Neither calculated nor measured, every value below is a machine-learned model's estimate of what the named method would find. Some random noise has been added.

Question: For the nearest-neighbour configuration of the O vacancy and Ru at an interstitial site in ZrO2 (P21/c), what is the neutral-state binding energy in surrogate HSE06? Answer: 1.8 eV.
The predicted neutral complex binding energy for a single F atom replacing O with the Fe_i defect as its nearest neighbour in β-Ga2O3, using surrogate HSE06, is 0.0 eV.
The surrogate HSE06 interstitial binding energy (relative to the existing neutral cluster and a distant neutral interstitial, positive if bound) for interstitial Cl trapped by a complex of one vacancy and two Zn on adjoining lattice sites in silicon is 4.8 eV.
The relaxed work of adhesion for Ir(111)/V-ended aluminium diboride-type VB2(0001) with B at an areal density of 9.3 nm^-2 between film and substrate (remark: this method has passed no lab check, and failed one on pairs that react), according to surrogate r2SCAN+rVV10, is 4.7 J/m².
In the surrogate r2SCAN description of Ta(110) on ZrN(001) (rock salt structure) with 3/4 ML of N trapped beneath the film (remark: not checked against measurements), the relaxed film-substrate work of separation is about 1.9 J/m2.
Note on a complex of vanadium at an interstitial site and Ca on the Be sublattice at nearest-neighbour separation in wurtzite BeO: binding energy (energy released when two neutral defects form a neutral pair) with surrogate HSE06 is about 0.68 eV.
Entry for Ni2Si (Co2Si type) on Ge(110) with Pt at an interstitial site at the interface (remark: an idealized interface): surrogate r2SCAN bulk-to-interface segregation energy = about -1.7 eV.
The surrogate r2SCAN+rVV10 number for the work of separation after relaxation of the Ag(001)/anti-anatase-type Mo2N(001) interface with a sheet density of 1.1e15 H atoms per cm² (remark: this method has passed no lab check, and failed one on pairs that react) is about 1.6 J/m2.
